Learned estimates of DFT results (not simulated directly).

With ML-r2SCAN+U, we obtain for cubic cadmium cobaltite [Fd-3m] a bulk elastic modulus of 208 GPa.

With ML-r2SCAN+rVV10, we obtain for orthorhombic VZn2 [Fddd] a bulk elastic modulus of 119 GPa.

With ML-r2SCAN+U, we obtain for monoclinic K2Ni3TeO8 [P21/c] a bulk elastic modulus of 78 GPa.

With ML-DFT (r2SCAN), we obtain for Mg6B2N [P-3m1] a bulk elastic modulus of 69 GPa.